# Estimates from a network trained on simulations for possibly hypothetical materials

Sc₂ZrAl (space group I4/mmm, #139) by ML-r2SCAN -> L* value 79
LiTlNpCl₆ (space group P3̄1c, #163) by ML-r²SCAN+rVV10 -> energy separation to the next valence band of the same spin 0.01 eV